All values below are estimates from a machine-learned model of what the named method would give, not calculations or measurements. Some random noise has been added.

For the binding energy (positive if they attract) (between neutral defects) of zirconium at an interstitial site next to a calcium-on-germanium substitution in zincblende SiGe (an ordered alloy), ML-estimated HSE06 yields 2.84 eV.
Applied to the complex formed by a substitutional Mg impurity at the Ge site and a substitutional Zn impurity at the Ge site (Mg(Ge)–Zn(Ge)) in zinc blende SiGe (an ordered alloy), ML-estimated HSE06 gives the binding energy of the complex (> 0 is attractive) for neutral pair from neutral constituents as about 0.9 eV.
The short answer is that the ML-estimated HSE06 binding energy (positive if they attract) (between neutral defects) for the Mg_C–Hf_i complex in cubic C (carbon) (Fd-3m, cubic) is about 9.0 eV.
For P on Mg's site next to interstitial Cr in MgO (Fm-3m), ML-estimated HSE06 gives the binding energy of the complex (energy released on pairing) for neutral pair from neutral constituents as about 6.9 eV.
The entry for the niobium interstitial at the plane of contact between PdGa5 and Si (110) (remark: an idealized interface) records the ML-estimated r²SCAN best-site segregation energy as -2.12 eV.
Turning to the Mn_B-W_B complex in zinc blende BN, the ML-estimated HSE06 binding energy of the complex (neutral pair from neutral constituents, > 0 is attractive) amounts to 1.3 eV.
ML-estimated HSE06 | one tungsten atom in an interstitial position attached to the Sb4V complex in diamond cubic elemental silicon (Fd3̄m, no. 227) | neutral-interstitial binding energy | 1.4 eV
ML-estimated HSE06 neutral complex binding energy for the La_W substitutional defect in the first coordination shell of oxygen at a site normally held by S in 1L-WS2: 0.7 eV.
Estimated trapping energy (energy released when the neutral cluster binds one more neutral interstitial) for a vacancy whose nearest neighbours include two C in diamond-cubic Ge (Fd-3m) after capturing a single lithium interstitial (ML-estimated HSE06): 2.66 eV.
For a defect pair of substitutional vanadium on the silicon site and a cobalt interstitial defect in sinoite (disilicon dinitride oxide), the ML-estimated HSE06 pair binding energy (neutral defects, positive if bound) is about 2.39 eV.
